- Sr2B5O9F·H2O (#1): ML-r2SCAN meta-GGA ε_inf 2.65
- Ca3ZnH2Se5O17 (P21): ML-HSE06 hybrid DFT ε_inf 2.87
- La10O10S2Se3 (#15): ML-HSE06 hybrid DFT ε_inf 5.02
- In3GaSe6 (Pm): ML-r2SCAN meta-GGA electronic dielectric permittivity ε_el (r2SCAN meta-GGA) 7.21